ML estimates for possibly hypothetical materials:

Bi7Rh3O18 in Cm | ML-r²SCAN | states at Fermi level 0.205 per eV per atom
Rh2ZnAl in P4/mmm | ML-r²SCAN | states at Fermi level 0.272 per eV per atom